These calculated values have been blurred a little, so none is exact

Formula; Space group; System; Functional; Remark; Result
bulk hexagonal BN; -; F interstitial, q = -1; approximate r2SCAN; -; migration enthalpy (within the (0 0 1) plane) 1.02 eV
GaN; P63mc; Sb migration by the interstitial mechanism, wurtzite, charge +3; approximate r2SCAN; In r2SCAN another form that isn't compact lies up to 0.1 eV below the one that the barrier counts from; diffusion barrier (within the (0 0 1) plane) 1.47 eV